Learned estimates of DFT results for possibly hypothetical materials (not calculations):

| crystal | symmetry | theory | imaginary part of the interband dielectric function at 3 eV |
|---|---|---|---|
| tetragonal Ga₃Sc₄MgY₂ | P4̄m2 | ML-r2SCAN | 11 |
| monoclinic IAg₈P₂ | C2/m | ML-r2SCAN | 12 |
| monoclinic CuCo₄Fe₆Al₁₃Zr₅ | C2 | ML-r2SCAN | 15 |
| VNi4Pt3 | I4/mmm | ML-r2SCAN | 15 |